Q: What does ML-r2SCAN give for SrNiAl4 in Pmma?
A: The predicted band gap is 0.00 eV.

Task: estimate the ML-r2SCAN result for tetragonal NbMg6Zn in P4/mmm.
Answer: predicted band gap 0.00 eV